{"formula": "Cu4Zr5", "sg": "#12", "xc": "ML-DFT-r2SCAN", "Poisson ratio (ν)": 0.382}
{"formula": "FeTaW6", "sg": "#139", "xc": "ML-DFT-r2SCAN", "Poisson ratio (ν)": 0.312}
{"formula": "Ga5Cr5AlGe4", "sg": "#29", "xc": "ML-DFT-r2SCAN", "Poisson ratio (ν)": 0.172}
{"formula": "Rh5Pt5Sn6Ga2", "sg": "#51", "xc": "ML-DFT-r2SCAN", "Poisson ratio (ν)": 0.335}
{"formula": "Co6VGe4Si2", "sg": "#191", "xc": "ML-DFT-r2SCAN", "Poisson ratio (ν)": 0.250}
{"formula": "Ba4Pt2Au", "sg": "I-42d", "xc": "ML-DFT-r2SCAN", "Poisson ratio (ν)": 0.332}
{"formula": "Si3Ni", "sg": "#139", "xc": "ML-DFT-r2SCAN", "Poisson ratio (ν)": 0.308}
{"formula": "CoSc2GeSi", "sg": "#12", "xc": "ML-DFT-r2SCAN", "Poisson ratio (ν)": 0.223}
{"formula": "Zn3Au2Ag", "sg": "#65", "xc": "ML-DFT-r2SCAN", "Poisson ratio (ν)": 0.409}
{"formula": "samarium arsenate", "sg": "#142", "xc": "ML-DFT-r2SCAN", "Poisson ratio (ν)": 0.318}
{"formula": "InBRhAu6", "sg": "#8", "xc": "ML-DFT-r2SCAN", "Poisson ratio (ν)": 0.414}
{"formula": "WYSrBaO6", "sg": "#15", "xc": "ML-r²SCAN+U", "Poisson ratio (ν)": 0.308}
{"formula": "Ni7Ge32PdPt16", "sg": "#139", "xc": "ML-DFT-r2SCAN", "Poisson ratio (ν)": 0.348}
{"formula": "Cu2Te2O5Cl2", "sg": "P-4", "xc": "ML-DFT-r2SCAN", "Poisson ratio (ν)": 0.263}
{"formula": "Ir5TaSi4", "sg": "#123", "xc": "ML-DFT-r2SCAN", "Poisson ratio (ν)": 0.310}
{"formula": "Sr7Cd21Co2Pd3O37", "sg": "I-43m", "xc": "ML-DFT-r2SCAN", "Poisson ratio (ν)": 0.339}